1. CsRb3V4O11 (space group Cm), neutral O vacancy, O-rich: ML-r2SCAN ΔEf 4.17 eV
2. dimolybdenum carbide (010)/Cu2ZnSiTe4(001) Schottky contact: ML-r2SCAN+rVV10 with HSE06 band edges (remark: this method failed a lab check) n-type Schottky barrier 0.53 eV